Surrogate-model predictions

Compound & Symmetry & Case & Theory & Remark & Result \\
\hline
diamond cubic Si & Fd-3m, cubic & C on a lattice site adjacent to Mn in an interstitial position & surrogate HSE06 & shallow levels aren't counted & trap level E_t − E_v (2+/1+) 0.25 eV \\
cubic GaAs & - & Se atom occupying an As lattice site adjacent to Na in an interstitial position & estimated HSE06 & - & binding energy E_b (Se_As^{•} + Na_i^{•} + 2 e⁻ ⇌ (Se_As-Na_i)^{×}, > 0 is attractive) -0.06 eV \\
wurtzite GaN & P63mc, hexagonal & Fe atom occupying a Ga lattice site adjacent to a Mn atom occupying a Ga lattice site & surrogate HSE06 & - & binding energy E_b (Fe_Ga^{×} + Mn_Ga^{×} ⇌ (Fe_Ga-Mn_Ga)^{×}, > 0 is attractive) 0.22 eV \\
ZnTe & F-43m, cubic & V_Te-mediated O_Te diffusion, zinc-blende, q=+1 & ML-estimated HSE06 & - & migration barrier 1.93 eV \\
h-BN & P63/mmc & C on B's site next to Ga on B's site & estimated HSE06 & - & binding energy E_b (p-type limit, E_F = E_v, > 0 is attractive) 0.42 eV \\
CaF2 & Fm-3m & Ta migration by the vacancy mechanism, fluorite-type, on Ca's site, paired with a vacancy of Ca, charge +1 & ML-HSE06 & - & migration barrier 3.11 eV \\
C & Fd-3m, cubic & As_i migration, diamond-cubic, q=0 & ML-r2SCAN & - & migration barrier 3.07 eV \\
monoclinic HfO2 & P21/c & Lu on Hf's site next to interstitial Ni & ML-estimated HSE06 & shallow levels aren't counted & trap depth E_c − E_t (2-/3-) 0.03 eV \\
Si2N2O & Cmc21 & Al on Si's site next to interstitial Na & estimated HSE06 & shallow levels aren't counted & trap level E_t − E_v (0/2-) 5.96 eV \\
2H-MoS2 & - & Al atom occupying a Mo lattice site adjacent to H in an interstitial position & ML-estimated HSE06 & - & binding energy E_b (neutral defects, > 0 is attractive) 1.78 eV \\
rutile TiO2 & - & Mg atom occupying a Ti lattice site adjacent to Cl in an interstitial position & estimated HSE06 & - & binding energy E_b (neutral defects, > 0 is attractive) 2.13 eV \\
beta-Ga2O3 & C2/m & Mo on Ga's site next to interstitial Li & ML-HSE06 & shallow levels aren't counted & trap level E_t − E_v (4+/3+) 1.05 eV \\